Estimates from a network trained on simulations (not calculations).

ML-r2SCAN shifted to the HSE06 gap gives Zr3Ba3GeO11 (Cmmm, #65) a birefringence at 589 nm of 0.0155. ML-r2SCAN+rVV10 shifted to the HSE06 gap predicts that NpAs2P2H16 (R-3m) has a refractive index at 589 nm (along c) of 2.03.